{"formula": "a-Sn0.8Lu0.2O1.38N0.35/SiGe3 insulator-semiconductor interface", "xc": "ML-r²SCAN with hybrid band edges", "remark": "a learned potential made the glass; this method failed a lab check", "electron barrier height [eV]": -0.28}
{"formula": "a-Lu0.7Sn0.3O1.65/MoTe2 monolayer insulator-semiconductor interface", "xc": "ML-r²SCAN with hybrid band edges", "remark": "a learned potential made the glass; this method failed a lab check", "electron barrier height [eV]": 1.13}
{"formula": "a-P0.7Pr0.3O2.2/WSe2 monolayer insulator-semiconductor interface", "xc": "ML-r²SCAN with hybrid band edges", "remark": "a learned potential made the glass; this method failed a lab check; 4f levels left out", "electron barrier height [eV]": 2.51}
{"formula": "a-Nb0.6Si0.4O2.3/GaAs insulator-semiconductor interface", "xc": "ML-r²SCAN with hybrid band edges", "remark": "a learned potential made the glass; this method failed a lab check", "electron barrier height [eV]": 0.88}